Estimates, from a fitted model

compound | ML-estimated thermal conductivity [W/(m K)]
MnTaS, 7.5
rhombohedral Co1 I3 (R-3), 1.08
La2 O17 Sr6 Ti4, 1.86
Ni2Si0.4B0.6, 24.2
orthorhombic Cu3 Ga1 Se4 (Pmn21), 8.4
S0.3O0.7, 2.70
As1 B1 F10 S2, 0.95
Sc1.15Yb0.85Si2O7, 5.1
Cl12 I2 Li6 Sr1 Zn3, 0.74
Ag4 Se5 Te1, 7.3
Sc1 Tb1 Te3, 0.99
Ca3.59Tb0.41Bi3, 0.87
Bi0.9Y0.1ClO, 0.89
EuZnSiS4, 1.50
Fe3Ni0.8Mo0.2As8, 5.2
Ni2 O6 Te1 Ti1, 2.20
Cl3 I6 La2 Rb3, 0.490
trigonal Bi2 Cd2 Yb1 (P-3m1), 1.47
YO0.9024Se0.0376, 22.1
Cr1 Mn1 Sb1, 5.8
Ba2SrAs2, 1.29
Bi2RhGd6 (P-62m), 2.80
Tl3NbS3.9Se0.1, 0.405
Ba3.35B0.6468Al0.0132Sb3, 0.92